aluminum containing dissolved boron at 800 kelvin | ML-r²SCAN | Gibbs free energy of grain boundary segregation: -0.8 eV
nickel containing dissolved zirconium at 700 kelvin | ML-r²SCAN | Gibbs free energy of grain boundary segregation: -1.1 eV
Br in Ta at 600 K | ML-r²SCAN | Gibbs free energy of grain boundary segregation: -1.6 eV
Ni in Ir at 800 K | ML-r²SCAN | Gibbs free energy of grain boundary segregation: -0.2 eV
gold containing dissolved tin at 850 kelvin | ML-r²SCAN | Gibbs free energy of grain boundary segregation: -0.3 eV
molybdenum containing dissolved niobium at 500 kelvin | ML-r²SCAN | Gibbs free energy of grain boundary segregation: -0.1 eV
K dissolved in Co (hcp) at 650 K | ML-r²SCAN | Gibbs free energy of grain boundary segregation: -1.7 eV
Ba in hcp Co at 400 K | ML-r²SCAN | Gibbs free energy of grain boundary segregation: -2.1 eV
copper containing dissolved phosphorus at 550 kelvin | ML-r²SCAN | Gibbs free energy of grain boundary segregation: -0.9 eV
nickel containing dissolved silicon at 400 kelvin | ML-r²SCAN | Gibbs free energy of grain boundary segregation: -0.4 eV
gold containing dissolved zinc at 800 kelvin | ML-r²SCAN | Gibbs free energy of grain boundary segregation: -0.2 eV
molybdenum containing dissolved boron at 800 kelvin | ML-r²SCAN | Gibbs free energy of grain boundary segregation: -2.9 eV
molybdenum containing dissolved zinc at 550 kelvin | ML-r²SCAN | Gibbs free energy of grain boundary segregation: -0.6 eV
platinum containing dissolved manganese at 600 kelvin | ML-r²SCAN | Gibbs free energy of grain boundary segregation: 0.1 eV
rhodium containing dissolved lanthanum at 450 kelvin | ML-r²SCAN | Gibbs free energy of grain boundary segregation: -1.8 eV
tantalum containing dissolved manganese at 900 kelvin | ML-r²SCAN | Gibbs free energy of grain boundary segregation: -0.7 eV
O in Pd at 700 K | ML-r²SCAN | Gibbs free energy of grain boundary segregation: -0.5 eV
molybdenum containing dissolved titanium at 500 kelvin | ML-r²SCAN | Gibbs free energy of grain boundary segregation: -0.1 eV
silver containing dissolved fluorine at 600 kelvin | ML-r²SCAN | Gibbs free energy of grain boundary segregation: -0.6 eV
Ru dissolved in Co (hcp) at 900 K | ML-r²SCAN | Gibbs free energy of grain boundary segregation: -0.2 eV
ruthenium containing dissolved gallium at 550 kelvin | ML-r²SCAN | Gibbs free energy of grain boundary segregation: -0.5 eV
ruthenium containing dissolved carbon at 600 kelvin | ML-r²SCAN | Gibbs free energy of grain boundary segregation: -1.1 eV
ruthenium containing dissolved iron at 750 kelvin | ML-r²SCAN | Gibbs free energy of grain boundary segregation: -0.3 eV
F in Rh at 700 K | ML-r²SCAN | Gibbs free energy of grain boundary segregation: -1.4 eV